MoSe2(0001) covered by CsPbF3(110) was studied in ML-r2SCAN+rVV10 with HSE06 band edges, where its VBM of CsPbF3 relative to MoSe2 equals 0.17 eV.